Q: What does ML-r2SCAN+rVV10 with HSE06 band edges give for TiSi2(001) [Fddd] on top of cubic ScF3(100) (remark: this method failed a lab check)?
A: The electron injection barrier is 1.59 eV.

Task: estimate the ML-r2SCAN+rVV10 result for La7ZnGe3P7 [Cccm].
Answer: plasma frequency 2.39 eV

Q: What does ML-DFT (r2SCAN) give for Ni9Zn3Hf3B4 [P1]?
A: The bulk resistivity at room temperature is 57 micro-ohm cm.

Q: What does ML-DFT (r2SCAN) give for the (2 1 0) surface of Mo2TmNa2HO12 [Pm]?
A: The γ_surf is 0.42 J m-2.